Calculated results with some random noise added

Q: What does approximate HSE06 give for one C atom in place of a host O atom next to F at an interstitial site in monoclinic HfO2 (remark: C_O–F_i(+3) can rearrange into a lower defect; C_O–F_i(+1) can rearrange into a lower defect; C_O–F_i can rearrange into a lower defect)?
A: The transition level above valence band (+3/+1) is 2.54 eV.